# Neural-network predictions for materials that may not exist

formula & symmetry & method & largest spin moment within a sphere [μB] \\
\hline
Al4Ru5Si & P4/mmm, no. 123 & ML-DFT (r2SCAN) & 0.34 \\
Nb2CuLaO7 & I-4m2, no. 119 & ML-DFT (r2SCAN) & 0.50 \\
MnZnTeO6 & P312, no. 149 & ML-r²SCAN+U & 2.64 \\
U2B2O8(SeO3) & P-1 & ML-DFT (r2SCAN) & 0.88 \\
C4H10CoKN2O7 & P2/c & ML-r²SCAN+U & 2.32 \\
MgFeGeP3O12 & R3c, no. 161 & ML-r²SCAN+U & 4.06 \\
YMnF6 & P-1 & ML-DFT (r2SCAN) & 3.29 \\
HfMnBa2Te5 & Cmc21, no. 36 & ML-r²SCAN+rVV10 & 4.27 \\
CuTaO5As & C2/c, no. 15 & ML-r²SCAN+U & 0.62 \\
RuRbBr6 & R-3m, no. 166 & ML-r²SCAN+rVV10 & 1.76 \\
Cu2Pt3Ti & Cmmm, no. 65 & ML-DFT (r2SCAN) & 0.36 \\
Al6Ru5Ge & Immm, no. 71 & ML-DFT (r2SCAN) & 0.35 \\
NbV4IrRu6 & Cm & ML-DFT (r2SCAN) & 0.60 \\
CaMnTeO6 & P312 & ML-r²SCAN+U & 2.65 \\
Ba5UCo3MoP2O19 & P321 & ML-r²SCAN+U & 2.56 \\
LaCo4Y8 & Im-3m & ML-DFT (r2SCAN) & 1.30 \\
Ir3Ni2Nb & C2/m, no. 12 & ML-DFT (r2SCAN) & 0.53 \\
NaLiMnO4 & C2/m & ML-r²SCAN+U & 0.93 \\
Np2AsPO8 & P4/m, no. 83 & ML-r²SCAN+U & 2.92 \\
InNi2YO7 & Imma, no. 74 & ML-r²SCAN+U & 1.18 \\
Ni2P2O7 & C2/m, no. 12 & ML-DFT (r2SCAN) & 1.71 \\
CoCr2C & R-3m, no. 166 & ML-DFT (r2SCAN) & 1.71 \\
W4FeMn3 & Pmmm, no. 47 & ML-DFT (r2SCAN) & 2.74 \\
PtIrNi6 & P-6m2, no. 187 & ML-DFT (r2SCAN) & 0.88 \\
MgCo2As2O8 & P21/c, no. 14 & ML-r²SCAN+U & 2.55 \\
FeCuMg2O3Se & P4/nmm, no. 129 & ML-DFT (r2SCAN) & 3.63 \\
Au8Mo3Hf & P3m1, no. 156 & ML-DFT (r2SCAN) & 0.96 \\
Cr4ScS8 & R-3m, no. 166 & ML-r²SCAN+rVV10 & 2.77 \\
Sc3Al3Fe4C4 & Pm & ML-DFT (r2SCAN) & 1.95 \\
Ta2CuBa3O9 & C2/m, no. 12 & ML-r²SCAN+U & 0.76 \\
Fe5Bi2Ta & I4/mmm, no. 139 & ML-DFT (r2SCAN) & 2.73 \\
Sr2Al4VCo6As2Pd & P4/mmm, no. 123 & ML-DFT (r2SCAN) & 1.06 \\